According to ML-r²SCAN+rVV10, the (112) face of Bi₂MoO₆ (bismuth molybdenum oxide) in I4₁/acd has an IP of 6.58 eV. According to an ML model of a dielectric-dependent hybrid + spin-orbit coupling, the BiAlxSc1−xO3 (x = 0.75)/NaSbO3 interface, coherently strained to (001)-oriented SrTiO3 (remark: this method failed a lab check) has a conduction band offset Ec(NaSbO₃) − Ec(BiAl₀.₇₅Sc₀.₂₅O₃) of -1.14 eV. At the ML-r²SCAN level, BaLa₂H₈ (barium lanthanum hydride) in R3m shows an estimated electronic band gap of 2.02 eV. According to ML-RPBE, the (410) face of Pd₂PtGe (palladium platinum germanide) in Pnma has an energy of adsorption of COOH (GGA-RPBE) of -0.58 eV. According to ML-r²SCAN+rVV10, the (0001) face of K₂NaAu₄ intermetallic in R3̄m has an electron work function of 2.00 eV. According to ML-r²SCAN+rVV10, Fm-3m CdO(100) on Fd-3m Ge(100), fit 2 (remark: this method failed a lab check) has a work of separation per unit area of 1.25 J/m². At the ML-r²SCAN+rVV10 with HSE06 band edges level, the fluorite-type SrF₂(111)–Os(0001) interface shows a Schottky barrier height for electrons of 3.80 eV. According to ML-r²SCAN+rVV10, quasi-harmonic to first order, Ca5Al23In7Sb34 in C2 has a mean linear thermal expansion coefficient at 300 K from r2SCAN of 5.7 10⁻⁶/K. At the ML-r²SCAN+rVV10 level, the (010) face of NaAgNpS₃ (sodium silver neptunium sulfide) in P2₁/m shows an IP of 4.57 eV. According to ML-r²SCAN, Cu₂CdGe₃S₈ in P2 (at 300 K) has a κ_lat without phonon-isotope scattering of 3.3 W/(m K). According to ML-r²SCAN+rVV10, the (101̄0) face of ScIn₃S₆ (scandium indium sulfide) in P3̄1c has an IP of 6.44 eV. According to ML-r²SCAN, Ca₅In intermetallic in Cmmm has a Drude plasma frequency of 2.86 eV. According to ML-r²SCAN, MgTaGa₂Ge₂ (magnesium tantalum gallium germanide) in P6̄2m has an estimated electronic band gap of 0.00 eV. According to ML-RPBE, the (110) face of CaAg intermetallic in Pm3̄m has a DFT-RPBE adsorption energy E_ads of N of 0.08 eV. At the ML-r²SCAN level, a La₂Sn₅/AlGaN₂(101̄0) Schottky junction shows a γ_int of 0.89 J/m². According to ML-r²SCAN, a (011̄2)-oriented BaHf(AlO₃)₂ surface in R3̄ has a specific surface energy of 1.05 J/m².